Estimates, from a fitted model

# ML-estimated volume per atom [Å³ per atom]; ML-estimated highest phonon frequency [cm⁻¹]; ML-estimated total thermal conductivity [W m⁻¹ K⁻¹]; ML-estimated bulk modulus B [GPa]
Dy2Re3Si5 is 16.37 470 7.2 180
LaLiO4Pd2 is 12.74 630 4.19 120
BaCa6Nb4S17 is 23.0 440 0.97 51
Co2Cs3I9 is 41.3 200 0.53 11
Nd3GaNiTe7 is 29.1 220 0.79 46
CsEr6I12O is 36.9 270 0.439 20
K3Na13Pb3Br2O13 is 17.13 540 1.28 40
AgK2NbSe4 is 30.4 310 0.79 18
Li2C3F7NbH9Se is 10.25 2700 1.20 18
Cs4GeTe4 is 45.9 220 0.51 12
AgBiNiTe3 is 25.9 190 0.70 40
orthorhombic Cl2Ga7H13O [P212121] is 15.14 2300 2.10 11
RbCaCl3 is 30.3 260 1.56 24
RbC6Cl4O2 [P212121] is 18.32 1800 1.51 10
Cs2GaH6Li is 17.09 1500 1.23 15
strontium bromate is 16.37 830 1.63 32
Cl9Cu7KO8Se2Zn is 18.72 780 1.36 27
AsEuNaS3 is 24.1 370 1.12 32
AlNb2Sn is 18.42 360 15.5 140
Br6WZr4 is 25.2 270 1.58 41
AsCO4 [Pnma] is 12.98 1500 3.57 23
CsMn4O8 is 12.93 740 3.45 90
FeH7C3NS6 is 15.07 2800 1.85 14
hexagonal Ba3Cu3KNi4O28Ta7 [P63mc] is 12.14 870 2.09 140
AsC2I12Y7 is 34.2 490 0.90 24
RbFeAsS3 [P21/c] is 25.7 420 1.36 21
Ba1.7Sr0.3ErCl7 is 28.1 270 0.73 32
Ba0.8Ca0.2CeSn2Se6 is 27.8 240 0.480 40
AgB2SbO6 [Cc] is 11.15 1400 3.43 100
Hg2Ir2O7 is 12.42 660 3.24 170
CdF12Sc2 is 14.56 640 2.58 30
monoclinic H9O2 [P21/m] is 9.24 3600 3.14 4.7